Machine-learning estimates for materials that may not exist (not calculations):

* TiSi(110) (Pnma) grown on WSe$_{2}$(0001) (P6$_{3}$/mmc): ML-r²SCAN+rVV10 (remark: this method failed a lab check) work of interfacial separation 0.54 J/m^2
* monoclinic Be$_{2}$ZnCdTeS$_{3}$(10$\bar{2}$) surface [No. 11]: ML-r²SCAN+rVV10 IP 5.88 eV
* Pd(110) (Fm$\bar{3}$m) grown on MgSc$_{2}$S$_{4}$(110) (Fd$\bar{3}$m): ML-r²SCAN+rVV10 (remark: this method failed a lab check) work of interfacial separation 1.88 J/m^2
* Ba$_{2}$ZnN$_{2}$(001) (I4/mmm) grown on BaTiO$_{3}$(100) (Amm2), lattice match 2: ML-r²SCAN+rVV10 (remark: this method failed a lab check) work of interfacial separation 2.86 J/m^2
* cubic Li$_{3}$La$_{3}$Sn$_{25}$B$_{3}$Os$_{3}$(110) surface [No. 216]: ML-r2SCAN meta-GGA vacuum work function 4.11 eV
* film of CaBi$_{2}$ on diamond(111): ML-r²SCAN with HSE06 band edges (remark: this method failed a lab check) n-SBH 4.02 eV
* orthorhombic ScIn$_{4}$N$_{5}$ [No. 26], O dopant on a N site, in the growth that favours it most: ML-r²SCAN+rVV10 with HSE06 band edges (remark: further charges may be stable) formation energy with the Fermi level at midgap -0.64 eV
* RbCaF$_{3}$(100) (Pm$\bar{3}$m) grown on ScAlN$_{2}$(100) (Pmc2$_{1}$) [wurtzite (11-20)]: ML-r²SCAN+rVV10 (remark: this method failed a lab check) work of interfacial separation 1.43 J/m^2